Formula, Functional, Remark, Electron barrier [eV]
Fm-3m Ag(111)/I4mm Pb₂ZrTiO₆(110) [perovskite (100)], ML-r2SCAN+rVV10 with HSE06 band edges, this method failed a lab check, 0.99
P-3m1 TiSe₂(0001)/Fddd BaAu₂P₄(001), ML-r2SCAN+rVV10 with HSE06 band edges, this method failed a lab check, 0.57
P-3m1 PtSe2(0001) on P4/nmm CaHCl(001), ML-r2SCAN+rVV10 with HSE06 band edges, this method failed a lab check, 2.72
Fm-3m Pd(111) on Pn-3m Cu2O(111), ML-r2SCAN+rVV10 with HSE06 band edges, this method failed a lab check, 1.00
Fm-3m LaS(100)/R3m MoS₂(0001), ML-r2SCAN+rVV10 with HSE06 band edges, this method failed a lab check, 0.40
"I4₁md NbP(001)/I4/mmm Ba₂ZnN₂(001), lattice match 2", ML-r2SCAN+rVV10 with HSE06 band edges, this method failed a lab check, 0.30
"I4/mmm Pt₂Si(112)/P6₃/mmc SrIn₂P₂(0001), lattice match 2", ML-r2SCAN+rVV10 with HSE06 band edges, this method failed a lab check, 0.93
"I4₁/amd YSi₂(001)/P6₃mc CdS(10-10), lattice match 4", ML-r2SCAN+rVV10 with HSE06 band edges, this method failed a lab check, 0.41
P6/mmm VB2(10-11) on I-42d AgAlTe2(110), ML-r2SCAN+rVV10 with HSE06 band edges, this method failed a lab check, 0.90
I4₁/amd Mo₂N(101)/Ima2 Ca₂Ga₂O₅(010), ML-r2SCAN+rVV10 with HSE06 band edges, this method failed a lab check, 0.67
"I4/mmm In(101)/R-3m KYS₂(10-14), lattice match 3", ML-r2SCAN+rVV10 with HSE06 band edges, this method failed a lab check, 0.86
Fm-3m HoTe(100)/C2/m ZnV₂O₆(10-1), ML-r2SCAN+rVV10 with HSE06 band edges, this method failed a lab check; 4f levels left out, 0.44
"I4₁md NbAs(001)/R-3 Y₆WO₁₂(11-20), lattice match 2", ML-r2SCAN+rVV10 with HSE06 band edges, this method failed a lab check, 0.59
P-3m1 PdTe2(0001) on R-3m MgCN2(01-12), ML-r2SCAN+rVV10 with HSE06 band edges, this method failed a lab check, 3.68
Fm-3m Rh(100)/R-3m GeSb₂Te₄(0001), ML-r2SCAN+rVV10 with HSE06 band edges, this method failed a lab check, 0.08
P-3m1 PtSe₂(0001)/P-3c1 Mg₄Ta₂O₉(0001), ML-r2SCAN+rVV10 with HSE06 band edges, this method failed a lab check, 4.33
Fm-3m HfN(100)/R-3 ZnPtF₆(01-12), ML-r2SCAN+rVV10 with HSE06 band edges, this method failed a lab check, 1.10
P6₃/mmc Lu(10-11)/I-42m Cu₂CdGeTe₄(001), ML-r2SCAN+rVV10 with HSE06 band edges, this method failed a lab check, 0.35
P4/mbm V3B2(100) on F-43m CuI(110), ML-r2SCAN+rVV10 with HSE06 band edges, this method failed a lab check, 1.27
Im-3m Mo(110) on P63/mmc GaS(0001), ML-r2SCAN+rVV10 with HSE06 band edges, this method failed a lab check, 0.75
C2/m Ni₃Sn₄(001)/Pm-3m ScF₃(110), ML-r2SCAN+rVV10 with HSE06 band edges, this method failed a lab check, 2.19
Fm-3m Al(111) on Cmcm CaPtO3(110), ML-r2SCAN+rVV10 with HSE06 band edges, this method failed a lab check, 1.85
Pm-3m ScPt(110)/Pca2₁ ZrO₂(110), ML-r2SCAN+rVV10 with HSE06 band edges, this method failed a lab check, 1.26
Pm-3m HoHg(110)/C222₁ Y₃TaO₇(100), ML-r2SCAN+rVV10 with HSE06 band edges, this method failed a lab check; 4f levels left out, 0.52
Fm-3m ErSb(100)/P-3m1 Ge₂As₂Te₅(0001), ML-r2SCAN+rVV10 with HSE06 band edges, this method failed a lab check; 4f levels left out, 0.00
Im-3m Ta(100)/P4mm BaTiO₃(100), ML-r2SCAN+rVV10 with HSE06 band edges, this method failed a lab check, 0.21
Fddd TiSi2(001) on Cmcm SnSe(010), ML-r2SCAN+rVV10 with HSE06 band edges, this method failed a lab check, -0.04
I4/mmm WSi₂(001)/Pmc2₁ ScAlN₂(100) [wurtzite (11-20)], ML-r2SCAN+rVV10 with HSE06 band edges, this method failed a lab check, 1.51
"P6₃/mmc Tl(10-10)/F-43m ScPtSb(110), lattice match 2", ML-r2SCAN+rVV10 with HSE06 band edges, this method failed a lab check, 0.87
P4/mbm YB₄(001)/Ia-3 Sc₂O₃(100), ML-r2SCAN+rVV10 with HSE06 band edges, this method failed a lab check, 1.28
"Pnma PtGe(011)/P-4m2 InGaSb₂(100) [zincblende (110)], lattice match 3", ML-r2SCAN+rVV10 with HSE06 band edges, this method failed a lab check, 0.04
I4/mmm In(101)/P6₃/mmc InSe(0001), ML-r2SCAN+rVV10 with HSE06 band edges, this method failed a lab check, -0.31